Estimates, from a fitted model

For each compound: ML-estimated volume modulus [GPa]; ML-estimated modulus of rigidity [GPa]; ML-estimated melting point [kelvins]; ML-estimated volume per atom [Å^3]
Cs3BaCl5 (Pnma): 17 9 970 36.0
PO2: 25 18 610 13.53
LiLaGe (I41md): 54 34 1400 23.7
YTeO4: 130 62 1700 13.02
CuMo0.9W0.1O4: 100 44 1300 11.83
As0.4P1.6Pt: 230 120 1700 15.85
VHI2O8: 32 19 620 13.38
Rb4Ge23: 53 30 800 23.8